Estimates, from a fitted model

compound | ML-estimated Debye temperature θ_D [K]
EuGa3Ir: 220
CrGaFe0.29Co1.71: 400
MgRb2S4Sn: 200
Cd4LuMg: 220
B4Co5: 650
Ba0.1Sr0.9LaNiO4 [I4/mmm]: 400
LaFeSi3 [I4mm]: 440
DyErGdNi5TbY: 230
BaNb3S6: 310
AgCu4Ti: 330
GeW3: 410
LuAl2Ni5: 380
NbPtTiVZr: 300
CrCsSe2: 220
Fe0.16Ni0.84: 450
Al4O12Sr3Y: 530